* YRhGe3 (space group P2/m, monoclinic): ML-r²SCAN interband ε2 at 1.5 eV 17.7
* La5OsPo4 (space group I4/mmm): ML-r2SCAN+rVV10 formation energy per atom including spin-orbit coupling -1.17 eV atom⁻¹